monoclinic GeNa3O3 in P21/c was studied in ML-r2SCAN+rVV10, where its largest phonon band gap equals 175 cm⁻¹.